In place of calculations or measurements, all entries below give a machine-learned model's estimate of what the named method would yield. Some random noise has been added.

System: a single C interstitial next to the As-on-Zn substitution in zinc-blende ZnSe (remark: all defects neutral); functional: estimated HSE06; defect-pair binding energy: 2.4 eV.
The pair stabilization energy (energy saved by combining two neutral defects into a neutral complex) for interstitial Co as a nearest neighbour of Mn at a site normally held by Ge in quartz-type GeO2, according to estimated HSE06, is 4.8 eV.
Entry for the nearest-neighbour pair of an interstitial F atom and interstitial O in GeO2 (P42/mnm) (remark: all defects neutral): estimated HSE06 pairwise binding energy = 1.5 eV.
Q: What is the estimated HSE06 binding energy (energy released when two neutral defects form a neutral pair) for Fe substituting for Al directly beside Bi on the Al sublattice in θ-Al2O3? A: 1.3 eV.
Estimated HSE06 puts the pair binding energy (neutral charge states, negative if unbound) for the 1NN complex of the Si vacancy with one Re atom in place of a host Si atom in orthorhombic Si2N2O at 4.6 eV.
Entry for a defect pair in GaSb (F-43m) with one Nb atom in place of a host Ga atom next to Cl at a site normally held by Sb: estimated HSE06 pair binding energy (energy of the isolated neutral defects minus that of the neutral pair) = 1.1 eV.
Next is a vacant C site adjacent to Na at a site normally held by Si in 3C-SiC, where estimated HSE06 puts the binding energy (drop in energy from two distant neutral defects to one neutral pair) at about 5.0 eV.
Result for one Cr atom in an interstitial position directly beside H occupying one N site in wurtzite GaN, estimated HSE06 level, complex binding energy (sum of the two neutral formation energies minus that of the neutral pair): 3.31 eV.
For a defect pair in InGaZnO4 with a vacancy left by a missing O atom next to Au occupying one Ga site, we find the estimated HSE06 binding energy (separated minus paired, all defects neutral) to be 3.79 eV.
Density functional theory with estimated HSE06 puts the neutral-pair binding energy for the nearest-neighbour configuration of a single W interstitial and Re on the Ga sublattice in zinc-blende GaSb at 2.1 eV.
The predicted defect-pair binding energy for one Fe atom adsorbed on the sheet with an adsorbed Pt atom as its nearest neighbour in monolayer WSe2 (remark: all defects neutral), using estimated HSE06, is 2.4 eV.
The short answer is that the estimated HSE06 pair binding energy for substitutional Si on the O site immediately neighbouring one Ge atom in place of a host Ga atom in crystalline InGaZnO4, with Ga and Zn ordered in rows (remark: all defects neutral) is 1.0 eV.
In the estimated HSE06 description of one O atom in place of a host S atom and a single Hf atom replacing Zn side by side in ZnS, the binding energy (energy released when two neutral defects form a neutral pair) is about 1.2 eV.
Estimated HSE06 | interstitial Sc immediately neighbouring a single Pd interstitial in diamond | defect-pair binding energy (all species neutral, positive for attraction) | about 4.4 eV
Going by estimated HSE06, the pairing energy (isolated neutral defects minus neutral pair, positive if bound) for the 1NN complex of P on the C sublattice with a single S interstitial in SiC (P63mc) should be 2.21 eV.
